Within ML-r²SCAN, the (10-10) surface of ReRuB2 (P-6m2) is found to have a work function φ of 4.94 eV.
In on an AlGaSb2(001) substrate was studied in ML-r²SCAN, where its interfacial energy equals 0.22 J/m^2.
NaAl3Y4 (01-13) (P-3m1, No. 164) was studied in ML-r²SCAN, where its work function φ equals 3.16 eV.
Lu2FeSe4 (Fd-3m, No. 227) was studied in ML-r²SCAN+rVV10 (remark: without LO-TO splitting), where its ω_max(Γ) equals 226 cm^-1.
The (010) surface of YAuSnS3 (Cmcm) (from the bulk band edges) was studied in ML-HSE, where its IP equals 4.98 eV.
SrCaCuO2I2 (111) (P4nc, No. 104) was studied in ML-r²SCAN, where its surface formation energy equals 0.45 J/m^2.
TlAgCuF6 (P-31c) was studied in ML-r²SCAN, where its effective mass of holes equals 5.8 m_e.
CdSe (100) (F-43m, No. 216) was studied in ML-r²SCAN+rVV10, where its IP equals 5.74 eV.
Within ML-r²SCAN+rVV10, Hf0.82Sc0.15Ge0.03O1.925 glass (remark: a learned potential made the glass) is found to have a Young modulus of 147 GPa.
Cu alloyed with Hg (T = 400 K) was studied in ML-r²SCAN, where its ΔG_seg at grain boundaries equals -0.55 eV.
Fe4AlSc3 (001) (P4/mmm, No. 123) was studied in ML-r²SCAN, where its work function φ equals 3.34 eV.
Within ML-r²SCAN+rVV10 with HSE06 band edges, Fe(110) on a WO3(−101) substrate is found to have a Schottky barrier Φ_n of -0.06 eV.